A fitted model's guesses for materials that may not exist:

film of tetragonal GeO2(100) on tetragonal ZnSnAs2(110) / ML-r2SCAN+rVV10 / interfacial dipole energy: 1.13 eV
Sc4Al4In4Ni (space group P63/mmc) / ML-r2SCAN meta-GGA / ε_2^inter(2 eV): 21.8
Ni15Al4Sb (space group P4/mmm) / ML-r2SCAN meta-GGA / highest plasma frequency ω_p in any direction: 2.92 eV
Sr2Ni6AlSi (space group C2/m) / ML-r2SCAN meta-GGA / ε_2^inter(2 eV): 17.0